Predictions of a model fitted to DFT for materials that may not exist (not simulated directly):

According to ML-r²SCAN with HSE06 band edges, S on F's site in KSrF3 (Pccm) (in the growth that favours it most) (remark: further charges may be stable) has a formation energy ΔEf with the Fermi level at the center of the bandgap of 2.4 eV.

At the ML-r²SCAN with HSE06 band edges level, a H-for-S substitution in tetragonal Tb2Ti2O5S2 (I4/mmm) (in the growth regime where the defect forms most readily) (remark: further charges may be stable) shows a formation energy ΔEf with the Fermi level at the center of the bandgap of 0.6 eV.

At the ML-r²SCAN+rVV10 with HSE06 band edges level, Sb vacancy in CaTlSbTe3 (P21/m) (in the growth that favours it most) (remark: further charges may be stable) shows a formation energy ΔEf with the Fermi level at the center of the bandgap of -0.1 eV.

According to ML-r²SCAN with HSE06 band edges, a vanadium-for-Mo substitution in orthorhombic K4Pu3Sc3MoO14 (Pbca) (in the growth regime where the defect forms most readily) (remark: further charges may be stable) has a formation energy ΔEf with the Fermi level at the center of the bandgap of 0.5 eV.

At the ML-r²SCAN with HSE06 band edges level, a Dy-for-Sr substitution in monoclinic SrCuSbOSe2 (P21/m) (in the growth regime where the defect forms most readily) (remark: further charges may be stable) shows a formation energy ΔEf with the Fermi level at the center of the bandgap of 1.3 eV.

At the ML-r²SCAN+rVV10 with HSE06 band edges level, a S-for-As substitution in monoclinic Ba3As14 (P21/c) (in the growth regime where the defect forms most readily) (remark: further charges may be stable) shows a formation energy ΔEf with the Fermi level at the center of the bandgap of 1.5 eV.

At the ML-r²SCAN with HSE06 band edges level, a Cl-for-O substitution in monoclinic Al4SiO8 (C2/m) (in the growth regime where the defect forms most readily) (remark: further charges may be stable) shows a formation energy ΔEf with the Fermi level at the center of the bandgap of 2.0 eV.

According to ML-r²SCAN+rVV10 with HSE06 band edges, an Al self-interstitial in rhombohedral magnesium thioaluminate (MgAl2S4) (R-3m) (in the growth regime where the defect forms most readily) (remark: further charges may be stable) has a formation energy ΔEf with the Fermi level at the center of the bandgap of 1.2 eV.